Estimated by a model fitted to DFT

At the ML-estimated HSE06 hybrid DFT level, the Be_Ti–Mg_Ti complex in rutile (TiO2) (remark: shallow levels aren't counted) shows a (4-/2-) charge transition level above the VBM of 0.91 eV. According to surrogate HSE06 hybrid DFT, a P substitutional next to a vanadium substitutional in cubic C in Fd-3m (remark: shallow levels aren't counted) has a (0/+) charge transition level above the VBM of 2.51 eV. According to surrogate HSE06 hybrid DFT, the B_Hf–Sr_Hf complex in monoclinic HfO2 in P21/c (remark: shallow levels aren't counted) has a (3-/-) charge transition level above the VBM of 2 eV. At the ML-HSE06 hybrid DFT level, the F_i–Na_i complex in Si-I (remark: shallow levels aren't counted) shows a (0/2+) charge transition level above the VBM of 0.32 eV. At the ML-estimated HSE06 hybrid DFT level, B on Ge's site next to interstitial C in zinc-blende SiGe in F-43m (an ordered alloy) (remark: shallow levels aren't counted) shows a (-/0) charge transition level above the VBM of 0.64 eV. At the ML-predicted HSE06 hybrid DFT level, the Sb_In–V_In complex in zincblende InP (remark: shallow levels aren't counted) shows a (-/0) charge transition level above the VBM of 0.67 eV. According to ML-estimated HSE06 hybrid DFT, La on Hf's site next to a vacancy of Hf in HfZrO4 in Pc (an ordered alloy) (remark: shallow levels aren't counted) has a (0/+) charge transition level above the VBM of 0.79 eV. According to estimated HSE06 hybrid DFT, the Re_Si–K_i complex in beta-Si3N4 (remark: shallow levels aren't counted) has a (-/0) charge transition level above the VBM of 4.32 eV.